# Estimates from a network trained on simulations for possibly hypothetical materials

ML-r²SCAN gives the HfNi₂B₂ (112) surface [I4/mmm] a r²SCAN ΔE_ads(H) of -0.8 eV.

ML-HSE gives ordered Sr₀.₅Ca₀.₅B₂F₈ [P1̄] a predicted VBM–CBM gap of 10.3 eV.